formula  space group  system  functional  remark  result
InP  P63mc  interstitial Zn  an ML model of the study of a defect (r²SCAN+rVV10, against HSE06's band edges)  further charges may be stable  defect formation energy E_f (EF at midgap, most favorable chemical potentials) 1.7 eV
As2Te2Se  R-3m  interstitial Na  an ML model of the study of a defect (r²SCAN+rVV10, against HSE06's band edges)  further charges may be stable  defect formation energy E_f (EF at midgap, most favorable chemical potentials) 1.3 eV
Na₁₄Cd₂O₉  P3̄, trigonal  lithium at the cadmium position (LiCd), in the growth that favours it most  ML-r²SCAN with HSE06 band edges  further charges may be stable  formation energy ΔEf with the Fermi level at the center of the bandgap 0.6 eV
dysprosium sesquioxide  C2/m, monoclinic  interstitial hydrogen atom (Hᵢ), in the growth that favours it most  ML-r²SCAN with HSE06 band edges  further charges may be stable  formation energy ΔEf with the Fermi level at the center of the bandgap 1.1 eV
CrMoO₄Cl  C2/m, monoclinic  hydrogen at the oxygen position (HO), in the growth that favours it most  ML-r²SCAN with HSE06 band edges  further charges may be stable  formation energy ΔEf with the Fermi level at the center of the bandgap 1.3 eV
Al₄GeO₈  C2/m, monoclinic  oxygen monovacancy (VO), in the growth that favours it most  ML-r²SCAN with HSE06 band edges  further charges may be stable  formation energy ΔEf with the Fermi level at the center of the bandgap 2.6 eV
Ca2Al2O5  Fmmm  F on O's site, in the growth that favours it most  ML-r²SCAN with HSE06 band edges  further charges may be stable  formation energy ΔEf with the Fermi level at the center of the bandgap -0.2 eV
lithium orthoantimonate  P2/c, monoclinic  lithium monovacancy (VLi), in the growth that favours it most  ML-r²SCAN with HSE06 band edges  further charges may be stable  formation energy ΔEf with the Fermi level at the center of the bandgap 0.9 eV
MgSi₂GeSb₂As₆  Ama2, orthorhombic  magnesium monovacancy (VMg), in the growth that favours it most  ML-r²SCAN+rVV10 with HSE06 band edges  further charges may be stable  formation energy ΔEf with the Fermi level at the center of the bandgap 1.1 eV
KCuHf₂Se₅  Cmcm, orthorhombic  iron at the copper position (FeCu), in the growth that favours it most  ML-r²SCAN with HSE06 band edges  further charges may be stable  formation energy ΔEf with the Fermi level at the center of the bandgap 0.4 eV
Ba₃SiSe₅  Pnma, orthorhombic  nickel at the silicon position (NiSi)  an ML model of the study of a defect (r²SCAN+rVV10, against HSE06's band edges, with one trapped carrier's self-interaction removed)  further charges may be stable  defect formation energy E_f (EF at midgap, most favorable chemical potentials) 0.1 eV
Ge₃Si₉N₁₆  P6̄, hexagonal  cadmium at the silicon position (CdSi)  an ML model of the study of a defect (r²SCAN, against HSE06's band edges, with one trapped carrier's self-interaction removed)  further charges may be stable  defect formation energy E_f (EF at midgap, most favorable chemical potentials) 4.5 eV
Al₄SbAs₃  P4̄3m, cubic  aluminum monovacancy (VAl), in the growth that favours it most  ML-r²SCAN+rVV10 with HSE06 band edges  further charges may be stable  formation energy ΔEf with the Fermi level at the center of the bandgap 3.2 eV
AgCdAlS₃  Cm, monoclinic  aluminum monovacancy (VAl), in the growth that favours it most  ML-r²SCAN+rVV10 with HSE06 band edges  further charges may be stable  formation energy ΔEf with the Fermi level at the center of the bandgap 1.5 eV
Nb₂TeSe₃I₄  P1, triclinic  interstitial hydrogen atom (Hᵢ)  an ML model of the study of a defect (r²SCAN+rVV10, against HSE06's band edges)  further charges may be stable  defect formation energy E_f (EF at midgap, most favorable chemical potentials) 1.6 eV
stannite SnBeCu<sub>2</sub>S<sub>4</sub>  -  samarium substitutional on copper, at the allowed chemical potentials that minimize its formation energy  ML-r²SCAN with HSE06 band edges  further charges may be stable  formation energy ΔEf with the Fermi level at the center of the bandgap 3.0 eV
KSbS₂  P1, triclinic  sulfur monovacancy (VS), in the growth that favours it most  ML-r²SCAN+rVV10 with HSE06 band edges  further charges may be stable  formation energy ΔEf with the Fermi level at the center of the bandgap 0.9 eV
Ca3SrO4  Cmmm  interstitial Sr, in the growth that favours it most  ML-r²SCAN with HSE06 band edges  further charges may be stable  formation energy ΔEf with the Fermi level at the center of the bandgap 4.1 eV
GeTa2O7  Ibam  Ta vacancy, in the growth that favours it most  ML-r²SCAN with HSE06 band edges  further charges may be stable  formation energy ΔEf with the Fermi level at the center of the bandgap 7.1 eV
strontium yttrate  Pnma, orthorhombic  zirconium at the yttrium position (ZrY), in the growth that favours it most  ML-r²SCAN with HSE06 band edges  further charges may be stable  formation energy ΔEf with the Fermi level at the center of the bandgap -1.3 eV
ScInO₃  R3̄, rhombohedral  zinc at the scandium position (ZnSc), in the growth that favours it most  ML-r²SCAN with HSE06 band edges  further charges may be stable  formation energy ΔEf with the Fermi level at the center of the bandgap 0.7 eV
SbNF2  Cmc21  C on N's site, in the growth that favours it most  ML-r²SCAN+rVV10 with HSE06 band edges  further charges may be stable  formation energy ΔEf with the Fermi level at the center of the bandgap 2.9 eV
lead monoselenide  Fm3̄m, cubic  selenium self-interstitial (Seᵢ), in the growth that favours it most  ML-r²SCAN+rVV10 with HSE06 band edges  further charges may be stable  formation energy ΔEf with the Fermi level at the center of the bandgap 1.7 eV
FrCsS  P4/nmm, tetragonal  sulfur monovacancy (VS), in the growth that favours it most  ML-r²SCAN+rVV10 with HSE06 band edges  further charges may be stable  formation energy ΔEf with the Fermi level at the center of the bandgap -0.4 eV